Task: estimate the ML-r²SCAN result for tetragonal Y3As2P [No. 83].
Answer: rms Fermi velocity ⟨v_F²⟩^(1/2) 6.14 ×10⁵ m/s

Task: estimate the ML-r²SCAN result for monoclinic intermetallic Pt2SnFe2 [No. 12].
Answer: B/G ratio 3.89

Q: What does ML-r²SCAN give for triclinic intermetallic FeIr9Pt3W7 [No. 1]?
A: The 400–700 nm absorption cross section per volume of a sphere in water in the small-particle limit is 8.53 μm²/μm³.

Q: What does ML-r2SCAN+rVV10 give for orthorhombic LiC(011) on an anti-K2NiF4-type Ca4P2O(001) substrate, lattice match 2?
A: The interface dipole barrier is -0.37 eV.